Surrogate-model predictions

periclase (magnesia), vanadium interstitial defect neighboring Y on the Mg site; ML-hybrid DFT (HSE06); pair binding energy (positive if bound) for Y_Mg• + vanadium_i••• ⇌ (Y_Mg-vanadium_i)•••• -1.37 eV